Properties predicted by machine learning (not calculations)

1. RhTe on CdZnTe2(110): ML-r2SCAN γ_int 0.5 J m⁻²
2. Te in the Mo matrix (T = 800 K): ML-r2SCAN Gibbs energy of GB segregation -1.3 eV
3. β-Al0.75In0.5Ga0.75O3/β-In0.5Ga1.5O3 on β-Al0.5In0.25Ga1.25O3(010): an ML model of a dielectric-dependent hybrid+SOC (remark: this method failed a lab check) VBM of β-Al0.75In0.5Ga0.75O3 relative to β-In0.5Ga1.5O3 0.0 eV
4. Tb2FeBiPb2O10 (P1, No. 1): ML-r2SCAN, quasi-harmonic to first order r²SCAN orientation-averaged coefficient of linear thermal expansion at 300 K 8 10⁻⁶/K
5. Mg2InN (P63/mmc, No. 194): ML-HSE06 heat of formation -0.4 eV per atom
6. actinium chloride (P63/m, No. 176), P(Cl) center: ML-r2SCAN+rVV10 with HSE06 band edges (remark: further charges may be stable) (0/-) level relative to the valence band maximum 3.3 eV
7. amorphous Si44Ca25B18La13 oxynitride with 42% N: ML-r2SCAN+rVV10 (remark: a learned potential made the glass) ρ 3.3 g/cm3
8. PtTe on GaP(110): ML-r2SCAN with HSE06 band edges (remark: this method failed a lab check) Ec − EF at the interface 1.4 eV
9. SrCuInP2 (C2/m): ML-r2SCAN hole effective mass 0.5 mₑ
10. C10H8N2O2Mo2Pb (P-1, No. 2): ML-r2SCAN+rVV10 me* 5 mₑ
11. SrPd2Sb (Pmmn): ML-r2SCAN+rVV10 modulus of rigidity 23 GPa
12. MoO2(001) (P42/mnm)/CaHCl(001) (P4/nmm) stack: ML-r2SCAN+rVV10 with HSE06 band edges (remark: this method failed a lab check) Ec − EF at the interface 2.0 eV
13. bismuth scandate (R3c, No. 161), scandium–bismuth anti-site defect pair, charge: 0: ML-r2SCAN E_f (close antisite pair) 1.8 eV
14. a-Ba39Sb29Se32: ML-r2SCAN+rVV10 (remark: a learned potential made the glass) elastic modulus (E) 30 GPa
15. NbGa3/Si(001) metal-semiconductor junction, with S segregation: ML-r2SCAN γ_int 1.0 J m⁻²
16. Mn18Fe3Co5N10 (P1, No. 1), (011) surface: ML-r2SCAN surface energy 1.6 J m⁻²